Estimates, from a fitted model

Columns: ML-estimated energy gap [electron volts]; ML-estimated static dielectric constant; ML-estimated CTE [10⁻⁶/K]; ML-estimated formation energy [eV/atom]
K3In2Br9 = 3.54 8.3 32.4 -1.48
hexagonal As9ErMg2 (space group P63/mmc) = 0.91 19.5 9.9 -0.45
Zn0.94B0.06O = 3.33 8.7 5.2 -1.86
RbSn2Cl5 = 3.95 19.7 32.5 -1.41
LaNb(PbO3)2 = 3.10 101 9.4 -2.45
BeSb (space group Pbca) = 0.71 20.0 9.9 -0.02
Ca2Cd4Ge3As8 = 0.79 19.6 11.1 -0.37
Ca1.764H2.529Cu0.08I0.92 = 2.92 10.5 22.0 -0.94
Ba3Se3ClO8 = 4.49 9.5 21.9 -2.12
monoclinic Eu2TaBSe6 (space group P21/c) = 1.21 15.6 12.9 -1.29
Ga0.16TePb0.84 = 0.41 182 20.4 -0.36
Ba4Mn2CoO9 = 1.43 15.3 12.0 -2.55
LiGa0.95Al0.05Cr4S8 = 1.45 10.9 10.0 -1.00
CeKS4 = 2.06 9.9 20.0 -1.54
monoclinic Hg3H0.15S2BrCl0.85 (space group C2/m) = 2.51 16.4 27.5 -0.43
BaZn(IO3)4 = 4.08 9.7 24.9 -0.93
Ta2PbO6 = 3.33 81 5.7 -2.70
Na2MnO3 = 1.92 10.2 18.8 -1.95
tetragonal Ba2Co0.75Fe0.25SbO6 (space group I4/mmm) = 1.93 17.4 10.9 -2.37
Tl2TeBr5.8Cl0.2 = 2.08 16.7 33.7 -0.65
Ba2CrRuO6 = 0.69 24.2 11.4 -2.41
Ba2Y0.98Sm0.02GaS5 = 3.12 14.0 12.3 -2.05
CoS3 = 1.22 13.4 11.2 -0.44
Sr2MgAsP = 1.63 13.8 13.3 -1.19